Calculated results with some random noise added

Compound	Symmetry	Case	Method	Remark	Result
hexagonal boron nitride	-	N-Si pair (N_B–Si_B)	approximate HSE06	the host may rearrange around N_B–Si_B(-1); the host may rearrange around N_B(-1)	Eb (n-type limit, EF = Ec, positive means attraction) 0.79 eV
HfZrO₄ (HZO)	Pc	Y-H pair (Y_Zr–Hᵢ), ordered alloy phase	approximate HSE06	-	trap level Et − Ev (+1/0) 0.76 eV
monoclinic zirconia	-	Cl-F pair (Cl_O–Fᵢ)	approximate HSE06	F_i can rearrange into a lower defect	Eb (EF = Ev + Eg/2, positive means attraction) 0.87 eV
SiC (silicon carbide)	F-43m	Mo hopping between interstitial positions, 3C, q = 0	approximate r2SCAN	-	migration energy (Em) for three-dimensional transport 2.27 eV